A fitted model's guesses (not calculations)

CaMgGeO4 (space group Pnma) by ML-r2SCAN → static dielectric constant 7.7
Cs3ErI6 (space group C2) by ML-r²SCAN+rVV10 → static dielectric constant 6.08
BiBO3 (bismuth orthoborate) (space group R-3c) by ML-HSE06 → static dielectric constant 39.0
CsIO3 (caesium iodate) (space group R3c) by ML-r2SCAN → static dielectric constant 7.5
CrO2F2 (chromium difluoride dioxide) (space group Cmcm) by ML-r²SCAN and r²SCAN+rVV10 → static dielectric constant 5.51
PbTi2SnO6 (space group R3m) by ML-r2SCAN → static dielectric constant 71
SrLu2O4 (space group Cmcm) by ML-PBE0 → static dielectric constant 17.6
ZnNiB2O5 (space group P-1) by ML-r2SCAN → static dielectric constant 8.1